Crystal & Method & Shortest interfacial contact distance [Å] \\
\hline
LuNbO$_{4}$(22-1)/CaF$_{2}$(111) junction & ML-r²SCAN+rVV10 & 2.2 \\
ZnGa$_{2}$O$_{4}$(110)/trigonal SiO$_{2}$(01-11) junction & ML-r²SCAN+rVV10 & 1.7 \\